These calculated values have been blurred a little, so none is exact

According to approximate HSE06, Sn on Ga's site next to a vacancy of Ga in β-Ga2O3 (C2/m) (remark: Sn_Ga–v_Ga can rearrange into a lower defect; v_Ga can rearrange into a lower defect) has a binding energy in the neutral charge state of 3.66 eV.

According to approximate HSE06, the 1NN complex of substitutional N on the S site with the N-on-S substitution in bulk 2H-WS2 (remark: N_S–N_S(-1) has its parts in two layers; N_S–N_S(-2) has its parts in two layers) has a thermodynamic charge transition level (-1/-2) from the valence band of 0.3 eV.

According to approximate HSE06, the In_Hf-N_O complex in monoclinic HfO2 (P21/c) has a complex binding energy, In_Hf(-1) + N_O(+4) → In_Hf–N_O(+3) of 1.68 eV.

At the approximate HSE06 level, W occupying one Hf site with one Y atom in place of a host Hf atom as its nearest neighbour in HfZrO4 (Pc) (an ordered alloy) shows a ε(0/-1) referenced to the valence band edge of 3.13 eV.

According to approximate HSE06, B on Si's site next to C on N's site in beta-Si3N4 (P63/m) has a +2/+1 thermodynamic level (from VBM) of 0.28 eV.

At the approximate r2SCAN level, interstitial B atoms in the +1 charge state in SiC (F-43m) (3C) (remark: The lowest form's or the saddle's largest moves, in the smaller cell and then in HSE06, add up to over 0.8 Å, so HSE06's value is less sure) shows a long-range migration barrier (in all three dimensions) of 0.66 eV.

At the approximate HSE06 level, the 1NN complex of B at a site normally held by Ga with a vacancy left by a missing Ga atom in ZB GaAs (remark: B_Ga–v_Ga can rearrange into a lower defect) shows a 0/-1 level relative to the VBM of 0.33 eV.

According to approximate r2SCAN, Ti-site Al with an adjacent Ti vacancy in Ti (P63/mmc) (hcp) has a migration enthalpy (within the (0 0 1) plane) of 0.76 eV.

According to approximate HSE06, Al(Sn) diffusing via V(Sn) in charge state -5 in SnO2 (P42/mnm) (rutile) (remark: The guest and the vacancy have formal charges of one sign, so they may repel, and be kept together only by the definition) has a migration barrier (in all three dimensions) of 1.77 eV.

At the approximate HSE06 level, Na on Zn's site next to interstitial H in zinc-blende ZnS (F-43m) shows a binding energy with the Fermi level at mid-gap of 1.25 eV.

At the approximate r2SCAN level, mobile interstitial N in NiSi2 (Fm-3m) (fluorite-type) (remark: The final single points moved r2SCAN's barrier by +0.14 eV, so it depends on the k-points, or on which electronic state a run finds) shows an energy barrier for diffusion (excluding formation) (in all three dimensions) of 0.58 eV.

At the approximate HSE06 level, the 1NN complex of the Mg_B substitutional defect with one Mg atom in place of a host B atom in bulk hexagonal BN (remark: Mg_B–Mg_B can rearrange into a lower defect) shows a 0/-2 charge-state transition energy above the VBM of 3.26 eV.

According to approximate HSE06, Be substituting for Ga as a nearest neighbour of Si occupying one In site in CuAu-I ordered InGaAs2 (P-4m2) (an ordered alloy) has a binding energy (positive if they attract) (between neutral defects) of 1.06 eV.

According to approximate r2SCAN, He_i in the 0 charge state in fluorite CaF2 has a migration energy (in all three dimensions) of 1.54 eV.

At the approximate HSE06 level, the 1NN complex of Al on the Y sublattice with Si on the Y sublattice in cubic Y2O3 (Ia-3) (remark: the host may rearrange around Al_Y–Si_Y(+3)) shows a CBM-referenced depth of ε(+3/+2) of 5.33 eV.

According to approximate HSE06, a complex of Ti occupying one Mg site and N at a site normally held by O at nearest-neighbour separation in rock-salt MgO has a +2/+1 level below the conduction band minimum of 6.66 eV.

At the approximate r2SCAN level, Mo interstitial, q = +2 in monoclinic ZrO2 (unpaired electrons: 2) (remark: In HSE06 the form with 0 unpaired electrons is 0.13 eV lower, and its own barrier is 3.35 eV) shows a long-range migration barrier (along [1 0 1]) of 2.91 eV.

According to approximate HSE06, interstitial Cu beside Sn at a Si site in α-quartz SiO2 has a binding energy (positive if they attract) (Sn_Si(0) + Cu_i(+2) → Sn_Si–Cu_i(+2)) of 0.62 eV.

At the approximate HSE06 level, N at a site normally held by O adjacent to Si occupying one Al site in α-Al2O3 (R-3c) (remark: some electrons of Si_Al(-3) may be the host's own) shows a binding energy when E_F lies at the conduction band's bottom of 0.28 eV.

According to approximate r2SCAN, mobile interstitial Ni, q = +2 in wurtzite GaN (unpaired electrons: 2) has an energy barrier for diffusion (excluding formation) (within the (0 0 1) plane) of 1.96 eV.

According to approximate HSE06, N atom at an interstitial site with charge -1 in TiO2 (I41/amd) (anatase) has a migration barrier (within the (0 0 1) plane) of 1.65 eV.

According to approximate HSE06, an interstitial H atom and an interstitial H atom side by side in 2H-WSe2 (P63/mmc) has a position of the +2/0 level above the VBM of -0.64 eV.

According to approximate HSE06, the nearest-neighbour pair of interstitial H and the Zr vacancy in ZrSiO4 (I41/amd) (remark: v_Zr(-4) may not be converged) has an energy lowering upon pairing, v_Zr(-4) + H_i(+1) → v_Zr–H_i(-3) of 2.9 eV.

At the approximate HSE06 level, a complex of indium substituting for tin and a missing tin atom in alpha-SnO shows an association energy for In_Sn(-1) + v_Sn(-2) → In_Sn–v_Sn(-3) of -0.12 eV.